Machine-learning estimates, not calculations

| Formula | Space group | Case | Method | Remark | Result |
|---|---|---|---|---|---|
| baddeleyite-type HfO2 | - | phosphorus in place of one hafnium atom beside nitrogen substituting for oxygen | surrogate HSE06 | shallow levels aren't counted | position of the +6/+5 level above the VBM 0.34 eV |
| zinc-blende GaAs | F-43m | nitrogen replacing an arsenic atom beside substitutional hafnium on the gallium sublattice | ML-predicted HSE06 | - | binding energy (positive if they attract) (Hf_Ga(+1) + N_As(0) → Hf_Ga–N_As(+1)) 0.26 eV |
| tungstenite (WS2) | P63/mmc | extra, interstitial Mn atom beside a H atom at an interstitial site | ML-HSE06 | - | binding energy for H_i(-1) + Mn_i(+1) → H_i–Mn_i(0) 1.71 eV |
| zinc-blende ZnTe | - | complex of substitutional Na on the Zn sublattice and an extra, interstitial N atom | ML-HSE06 | - | complex binding energy with E_F at the valence band's top 0.76 eV |
| bixbyite Sc2O3 | - | nearest-neighbor pair of a Co interstitial and a Sr_Sc substitution | ML-predicted HSE06 | shallow levels aren't counted | transition level for 0/-1 relative to the VBM 4.97 eV |
| hafnon, HfSiO4 | - | carbon replacing an oxygen atom next to phosphorus replacing a silicon atom | ML-HSE06 | shallow levels aren't counted | thermodynamic +5/+3 level above the valence band 1.98 eV |
| cubic InP | F-43m | complex of Se at a P site and a W atom occupying an In site | estimated HSE06 | - | binding energy when E_F lies at mid-gap -0.08 eV |
| silicon | - | complex of N at an interstitial site and Pt occupying one Si site at nearest-neighbour separation | estimated HSE06 | - | binding energy for E_F pinned at mid-gap 1.47 eV |
| bulk 2H-MoS2 | - | Zr_Mo-Cr_i pair | surrogate HSE06 | - | equilibrium binding energy at the conduction band's bottom 1.05 eV |
| CuAu-type InGaAs2 | - | complex of the Lu-on-In substitution and substitutional Zr on the Ga site at nearest-neighbour separation, an ordered alloy | estimated HSE06 | - | energy lowering upon pairing, Lu_In(0) + Zr_Ga(+1) → Lu_In–Zr_Ga(+1) 0 eV |
| 4H-SiC | - | H_Si substitution paired with a P atom occupying a Si site | ML-estimated HSE06 | shallow levels aren't counted | (0/-1) level measured from the valence band maximum 1.34 eV |
| wurtzite AlN | - | complex of substitutional As on the N sublattice and a N vacancy | ML-estimated HSE06 | shallow levels aren't counted | +2/+1 level relative to the VBM 1.09 eV |
| wurtzite GaN | P63mc | nearest-neighbour pair of the F_N substitutional defect and a vacancy left by a missing N atom | ML-HSE06 | shallow levels aren't counted | +1/0 level relative to the VBM 2.98 eV |
| α-quartz SiO2 | P3221 | interstitial H next to interstitial Na | ML-HSE06 | shallow levels aren't counted | thermodynamic charge transition level (+2/0) from the valence band 3.68 eV |
| BAs | F-43m | 0 state of Ni on the B site paired with a B vacancy, zinc-blende | surrogate HSE06 | - | migration barrier 3.57 eV |
| HfZrO4 | Pc | first-neighbour pair formed by Lu on the Zr sublattice and P substituting for O, an ordered alloy | surrogate HSE06 | shallow levels aren't counted | depth of the +4/+2 level below the CBM 3.33 eV |
| wurtzite ZnO | P63mc | complex of Ti substituting for Zn and a H interstitial | ML-HSE06 | - | binding energy of the +2 complex -0.58 eV |
| diamond-cubic Ge | - | P_Ge-Li_i pair | estimated HSE06 | - | neutral complex dissociation energy 0.02 eV |
| InGaZnO4 | P2/m | nearest-neighbour pair of one Na atom in place of a host Ga atom and the La-on-Ga substitution, an ordered alloy | ML-estimated HSE06 | shallow levels aren't counted | 0/-1 thermodynamic level below the CBM 2.03 eV |
| zinc-blende SiGe | - | Sb_Si-W_Ge complex, an ordered alloy | ML-predicted HSE06 | - | complex binding energy, Sb_Si(+1) + W_Ge(0) → Sb_Si–W_Ge(+1) 0.51 eV |
| garnet Y3Al5O12 | - | mobile interstitial As in charge state +3 | ML-estimated HSE06 | - | energy barrier for diffusion (excluding formation) 1.24 eV |
| rutile SnO2 | - | Re_Sn-Ti_Sn complex | estimated HSE06 | - | binding energy (Fermi level at mid-gap) 0.32 eV |
| fluorite CaF2 | - | 1NN complex of a single Ni atom replacing Ca with a single H interstitial | ML-HSE06 | - | energy gain upon Ni_Ca(0) + H_i(+1) → Ni_Ca–H_i(+1) 0.71 eV |
| β-Si3N4 | - | complex of a P atom occupying a N site and substitutional P on the Si sublattice | ML-estimated HSE06 | shallow levels aren't counted | ε(+1/-1) referenced to the valence band edge 3.55 eV |
| monoclinic Ga2O3 | - | 1NN complex of an interstitial Li atom with In occupying one Ga site | ML-predicted HSE06 | - | fixed-charge binding energy (q = +1) 0.03 eV |
| BN | F-43m | Be on B's site next to F on N's site | ML-estimated HSE06 | shallow levels aren't counted | location of ε(+1/0) above the valence band edge 4.29 eV |
| orthorhombic Si2N2O | - | complex of the P_Si substitutional defect and the Be-on-Si substitution at nearest-neighbour separation | ML-estimated HSE06 | - | binding energy (positive if they attract) (Be_Si(-2) + P_Si(+1) → Be_Si–P_Si(-1)) 1.83 eV |
| zinc-blende AlAs | F-43m | one Be atom in an interstitial position immediately neighbouring the Cr_i defect | ML-HSE06 | - | reaction energy gain for Be_i(+2) + Cr_i(+1) → Be_i–Cr_i(+3) -0.52 eV |
| zinc-blende GaSb | - | Hf_Ga + V_Ga complex [-1] | ML-predicted r2SCAN | - | migration barrier 1.86 eV |
| ZrO2 | P42/nmc | Cr in interstitial configuration [+2], tetragonal | estimated r2SCAN | - | migration barrier 2.29 eV |
| corundum (Al2O3) | - | cadmium at an aluminum site next to a manganese atom at an interstitial site | ML-HSE06 | - | binding energy (attraction positive) for Cd_Al(-1) + Mn_i(0) → Cd_Al–Mn_i(-1) 0.37 eV |
| zinc-blende GaP | - | Sc_Ga-Zn_Ga complex | estimated HSE06 | - | complex binding energy with E_F at the conduction band's bottom 0.02 eV |